Estimated by a model fitted to DFT

ML-predicted HSE06 run on zinc-blende GaAs, nearest-neighbor pair of a Li interstitial and a W atom occupying a Ga site finished: stabilization energy of the pair in W_Ga(-1) + Li_i(+1) → W_Ga–Li_i(0) = 0.57 eV
ML-predicted HSE06 run on 3C-SiC (F-43m), Be-on-Si substitution next to one As atom in place of a host Si atom finished: binding energy at E_F = the valence band's top = 0.11 eV
ML-predicted HSE06 run on silicon, nearest-neighbour pair of Ag on the Si sublattice and Se occupying one Si site finished: Fermi-level-dependent binding energy at mid-gap = 1.91 eV
ML-estimated HSE06 run on α-Al2O3, 1NN complex of one P atom in place of a host O atom with Sn occupying one Al site finished: binding energy (positive if they attract) (P_O(+1) + Sn_Al(+1) → P_O–Sn_Al(+2)) = 0.18 eV
ML-predicted HSE06 run on cubic Sc2O3, complex of nitrogen at an oxygen site and a cobalt interstitial finished: binding energy (positive if they attract) (N_O(+4) + Co_i(+3) → N_O–Co_i(+7)) = -2.42 eV
estimated HSE06 run on ferroelectric orthorhombic HfO2, Nb_Hf substitution paired with a hydrogen atom at an interstitial site finished: reaction energy gain for Nb_Hf(-4) + H_i(-1) → Nb_Hf–H_i(-5) = 0.02 eV
ML-HSE06 run on zinc-blende InP, nearest-neighbor pair of a Ta_In substitution and Ge substituting for In finished: energy gain upon Ge_In(+1) + Ta_In(0) → Ge_In–Ta_In(+1) = 0.03 eV
ML-estimated HSE06 run on wurtzite AlN, first-neighbour pair formed by Fe at a site normally held by Al and I substituting for N finished: binding energy (positive if they attract) (Fe_Al(-1) + I_N(+2) → Fe_Al–I_N(+1)) = 1.97 eV
ML-predicted HSE06 run on In0.5Ga0.5As, with In and Ga in alternate (001) planes (the real alloy is mostly random), Lu_In substitution paired with Ta replacing a Ga atom finished: binding energy (positive if they attract) (between neutral defects) = 0.05 eV
estimated HSE06 run on crystalline InGaZnO4, with Ga and Zn ordered in rows, Be at an In site next to Y replacing an In atom finished: stabilization energy of the pair in Be_In(+1) + Y_In(0) → Be_In–Y_In(+1) = 0.39 eV
ML-predicted HSE06 run on bulk 2H-WSe2, Cl substituting for Se paired with substitutional Ba on the W site at nearest-neighbour distance finished: binding energy of the 0 complex = 1.46 eV
ML-HSE06 run on bixbyite In2O3, Al on In's site next to C on In's site finished: neutral binding energy = 0.4 eV